# Learned estimates of DFT results (not calculations)

Task: estimate the ML-r²SCAN result for ordered Ba<sub>0.125</sub>Sr<sub>0.875</sub>Ni<sub>2</sub>N<sub>2</sub> (Ccce).
Answer: daylight transmittance of a 10 nm film 47.2 %

Task: estimate the ML-r²SCAN result for Ni<sub>4</sub>LaO<sub>8</sub> (R-3m).
Answer: magnetisation μ<sub>0M</sub> 0.029 T

Task: estimate the ML-r²SCAN result for Zn<sub>5</sub>Be<sub>5</sub>Ba<sub>2</sub> (Pmmm).
Answer: 450 nm reflectance 56.1 %

Q: What does ML-r²SCAN give for CaSiP<sub>2</sub>O<sub>8</sub> (C2/m)?
A: The normal-incidence reflectance below the band gap is 0.0622.

Q: What does ML-r2SCAN+rVV10 give for C<sub>15</sub>H<sub>13</sub>MnNO<sub>5</sub> (P-1)?
A: The crystal density is 1.72 g/cm³.

Task: estimate the ML-r2SCAN+U+rVV10 shifted to the HSE06 gap result for MnCsLiI<sub>4</sub> (I-4).
Answer: birefringence (λ = 589 nm) 0.0178

Task: estimate the ML-r2SCAN shifted to the HSE06 gap result for TbCaPH<sub>2</sub> (Cmcm).
Answer: birefringence (λ = 589 nm) 0.48

Task: estimate the ML-r²SCAN result for CuCaOF (P4/nmm).
Answer: vibrational free energy at 600 K -103 meV atom⁻¹

Q: What does ML-r2SCAN+rVV10 give for Cr<sub>2</sub>PdO<sub>5</sub> (I-42d)?
A: The crystal density is 5.42 g/cm³.

Q: What does ML-r²SCAN give for Ga<sub>2</sub>Sb<sub>3</sub>O<sub>9</sub>F<sub>3</sub> (P6<sub>3</sub>/m) (T = 300 K)?
A: The lattice thermal conductivity along the c axis is 5.6 W/m-K.

Task: estimate the ML-r²SCAN result for TmAl4Si (P6/mmm).
Answer: ε<sub>2</sub>^inter(0.5 eV) 98

Task: estimate the ML-r²SCAN result for In<sub>5</sub>TaSc<sub>12</sub>ZrC<sub>3</sub> (Pm).
Answer: ε<sub>2</sub>^inter(5 eV) 8.18

Task: estimate the ML-r²SCAN result for NbTa<sub>3</sub>Sr<sub>3</sub>N<sub>8</sub> (C2/m).
Answer: ρλ product along the least favorable axis 31.0 ×10⁻¹⁶ Ω m²

Task: estimate the ML-r²SCAN result for Pb<sub>3</sub>Mg<sub>2</sub>Ba<sub>4</sub>N<sub>6</sub> (I-4m2).
Answer: Young's modulus E 75 GPa

Q: What does ML-r²SCAN give for W<sub>23</sub>ReTi<sub>4</sub>N<sub>2</sub>O<sub>48</sub> (C222)?
A: The volume is 12.1 Å3/atom.

Q: What does ML-r²SCAN give for YAgCu (C2/m)?
A: The spectral position of the reflectivity minimum is 448 nm.